Estimated by a model fitted to DFT

| Crystal | Symmetry | Case | Functional | Remark | Result |
|---|---|---|---|---|---|
| monoclinic ZrO2 | P21/c | Cu on Zr's site next to F on O's site | ML-HSE06 | shallow levels aren't counted | transition level ε(0/-) measured down from the CBM 3.5 eV |
| monoclinic Ga2O3 | - | pair made of a C dopant on an O site and an interstitial C atom (C_{O}–C_{i}) | surrogate HSE06 | shallow levels aren't counted | transition level ε(2+/+) measured down from the CBM 1.67 eV |